Estimated by a model fitted to DFT

According to ML-estimated r2SCAN+rVV10, Ir3Si(001) [I4/mcm] covered by VB(111) [Cmcm] has a work of separation of 5.7 J/m².